ML-r²SCAN+rVV10 predicts that non-crystalline Nb0.47Ti0.4Pb0.13O2.105 (remark: a learned potential made the glass) has an E_form of -2.9 eV per atom.